Approximate values from a learned model for possibly hypothetical materials (not calculations):

| compound | symmetry | case | method | remark | result |
|---|---|---|---|---|---|
| Ag2CdGeTe3Se | Cm | interstitial H | an ML model of the study of a defect (r2SCAN+rVV10, against HSE06's band edges) | further charges may be stable | defect's formation energy in mid-gap, under the growth that favours it 1.5 eV |
| BaBiO2F | Cmcm | - | ML-DFT (r2SCAN) | - | electronic permittivity 3.7 |
| F-43m LiAlGe (110) covered by Fm-3m Rb2S (110) | - | - | ML-r2SCAN+rVV10 with HSE06 band edges | - | valence offset (film less substrate) -2.8 eV |
| C2/m Ga2O3 (100) on top of Pnma GeSe (001) | - | - | ML-r2SCAN+rVV10 | this method failed a lab check | work of separation 0.4 J/m² |
| NbRh/3C-SiC (001) metal-semiconductor junction | - | - | ML-r2SCAN with HSE06 band edges | this method failed a lab check | electron barrier 0.6 eV |
| orthorhombic AgPdInO4 | Imma | - | ML-DFT (r2SCAN) | - | static dielectric constant 14 |
| monolayer ZrNCl on IrTe2 | - | - | ML-r2SCAN+rVV10 | - | unrelaxed work of separation 0.2 J/m² |
| rhombohedral MgCO3 (magnesium carbonate) | R-3c | Li on the Mg site | ML-r2SCAN with HSE06 band edges | further charges may be stable | transition level above valence band (0/-1) 1.9 eV |